A fitted model's guesses

Compound	Symmetry	Functional	Hole effective mass mh* [m0]
Ba3Lu2O5F2	I4/mmm	ML-DFT (r2SCAN)	1.50
ZnGeF4	P-1	ML-DFT (r2SCAN)	2.61
CsHIF7	P-1	ML-DFT (r2SCAN)	23.1
CrO(AsO4)	Pnma	ML-r2SCAN+U	7.5